Learned estimates of DFT results for possibly hypothetical materials:

## RaAl$_{2}$Se$_{4}$ (#97)
ML-r²SCAN+rVV10 results
hole effective mass m$_{p}$*: 1.27 m0

## RuTa(PO$_{4}$)$_{3}$ (#1)
ML-r²SCAN and HSE06 results
static dielectric constant ε$_{0}$: 9.7

## P42/nmc Nb4O5(100) on R-3m KErTe2(0001)
ML-r²SCAN+rVV10 results
remark: this method failed a lab check
interface separation energy: 0.62 J m-2

## Y$_{2}$C$_{3}$(100)/BaSrTi$_{2}$O$_{6}$(110) [perovskite (100)] contact
ML-r²SCAN+rVV10 with HSE06 band edges results
remark: this method failed a lab check
n-type barrier height: 0.07 eV